Task: estimate the ML-r2SCAN+rVV10 with HSE06 band edges result for a MgPd(110) (Pm-3m) contact to ScAl3C3(0001) (P63/mmc) (remark: this method failed a lab check).
Answer: n-SBH 0.69 eV

Task: estimate the ML-r2SCAN+rVV10 result for single-layer GaS contacted by Ta(111).
Answer: Wad (unrelaxed) 5.84 J/m2